{"compound": "ZnNi7As7O22", "space_group": "P-1", "method": "ML-HSE06 hybrid DFT", "optical permittivity ε_opt": 3.71}
{"compound": "TiPt8 on SiGe(001)", "method": "ML-r2SCAN meta-GGA", "γ_int [J m-2]": -1.36}
{"compound": "trigonal TaWMn4", "space_group": "P-3m1", "method": "ML-r2SCAN meta-GGA", "modulus of elasticity in shear [GPa]": 114}
{"compound": "rhombohedral MgHfBr6", "space_group": "R-3", "method": "ML-r2SCAN+rVV10", "average electron effective mass [m0]": 2.26}
{"compound": "rhombohedral ZnInAsS", "space_group": "R3m", "method": "ML-r2SCAN meta-GGA", "high-frequency dielectric constant ε_∞ (r2SCAN)": 8.4}
{"compound": "monolayer ZrS3 on graphite", "method": "ML-r2SCAN+rVV10", "energy per unit area to separate the interface into unrelaxed slabs [J m-2]": 0.32}
{"compound": "amorphous Si95Fe5 oxynitride with 28% N", "method": "ML-r2SCAN+rVV10", "remark": "a learned potential made the glass", "elastic modulus (E) [GPa]": 113}
{"compound": "Al0.59B0.41OxNy glass (N/(N+O) = 0.28)", "method": "ML-r2SCAN with HSE06's shift", "remark": "a learned potential made the glass; this method failed a lab check", "estimated optical band gap (Tauc) [eV]": 5.32}
{"compound": "La0.5Ti0.5O1.07N0.46 in contact with GaN", "method": "ML-r2SCAN with hybrid band edges", "remark": "a learned potential made the glass; this method failed a lab check", "electron injection barrier [eV]": 0.90}
{"compound": "PbSnO3/Ba0.5Pb0.5Zr0.5Ge0.5O3 on SrZr0.75Sn0.25O3(001)", "method": "an ML model of a dielectric-dependent hybrid+SOC", "remark": "this method failed a lab check", "CBO (Ba0.5Pb0.5Zr0.5Ge0.5O3 relative to PbSnO3) [eV]": 1.41}
{"compound": "cubic BaPt", "space_group": "Pm-3m", "method": "ML-r2SCAN+rVV10", "estimated band gap [eV]": 0.00}
{"compound": "Tc impurity in Ag at T = 500 K", "method": "ML-r2SCAN meta-GGA", "Gibbs free energy of grain boundary segregation [eV]": -0.04}
{"compound": "TiNi2Ga/Ge (111) interface", "method": "ML-r2SCAN meta-GGA", "γ_int [J m-2]": 0.49}
{"compound": "Sb(0001) on YF3(001) (β-YF3 structure)", "method": "ML-r2SCAN+rVV10 with HSE06 band edges", "n-type SBH [eV]": 4.66}
{"compound": "Sr2TeO5", "space_group": "C2/c", "method": "ML-HSE06 hybrid DFT", "estimated band gap [eV]": 4.16}
{"compound": "trigonal Zr2Ti8V3SiC4", "space_group": "P-3m1", "method": "ML-r2SCAN meta-GGA", "bulk modulus B_0 [GPa]": 153}